* glassy Zr<sub>53</sub>Al<sub>26</sub>B<sub>21</sub> (at.%): ML-r2SCAN (remark: a learned potential made the glass) formation energy per atom -0.30 eV atom⁻¹